Learned estimates of DFT results for materials that may not exist (not calculations):

With ML-r2SCAN with HSE06's shift, we obtain for Li₀.₄₁Si₀.₃₄Hf₀.₂₅OxNy glass (N/(N+O) = 0.5) (remark: a learned potential made the glass; this method failed a lab check) an estimated Tauc gap of 4.06 eV.

Calculations on In₂O₃-MgO-WO₃ glass (36.1 mol% MgO and 13.5 mol% WO₃, balance In₂O₃) with ML-r2SCAN with HSE06's shift (remark: a learned potential made the glass; this method failed a lab check) yield an estimated Tauc gap of 2.99 eV.